Approximate values: calculated results with some random noise added.

Result for diffusion of B-site Si via B vacancies in BN (F-43m, #216, zinc-blende, q = -2), approximate r2SCAN level, migration barrier (in all three dimensions): about 3.51 eV.
The approximate HSE06+SOC hole barrier from the first layer into the second for GaSb/Hg0.3125Cd0.6875Se on GaSb(110) is about 1.20 eV.
Checked the approximate HSE06 migration barrier (in all three dimensions) for migration of the H interstitial in MgO (Fm-3m, #225, rock-salt, q = -1) and got 1.32 eV.
As for magnesium substituted for germanium or silicon at the interface of Si0.5Ge0.5 grown on Si(110) (impurity sheet density 1.19×10¹⁴ cm⁻²) (remark: another sort of site lies lower; the alloy is an ordered stand-in), the partition energy (inside Si0.5Ge0.5 less inside Si) with approximate r2SCAN comes out at about -0.52 eV.
If you need the transition level above valence band (-1/-3) for a Ge_Si-O_N pair in β-Si3N4 (P63/m, #176) (remark: the host may rearrange around Ge_Si–O_N(-3); some electrons of Ge_Si–O_N(-3) may be the host's own), approximate r2SCAN gives about 4.66 eV.
For carbon substituted for germanium or silicon at the interface of Si0.5Ge0.5 grown on Si(110) (impurity sheet density 1.19×10¹⁴ cm⁻²) (remark: the alloy is an ordered stand-in), the shift of the band offsets (Si0.5Ge0.5 less Si) at the approximate r2SCAN level of theory is -0.01 eV.
The entry for the Sb-doped a-Ti0.50Si0.50/Si contact (sample 14, dopant on Si site 4 in plane 3, with 4 Si neighbors) records the approximate HSE06 (VASP, unrelaxed) segregation energy from the bulk as about -0.48 eV.
For reference, the approximate r2SCAN activation energy of diffusion for diffusion of Pt-site Zr via Pt vacancies in Pt (Fm-3m, #225, fcc) is about 1.96 eV.
